# Surrogate-model predictions for known or invented materials

Calculations on HfAuZn4 intermetallic [P6/mmm] with ML-HSE06 with spin-orbit coupling yield a predicted bandgap of 0.00 eV.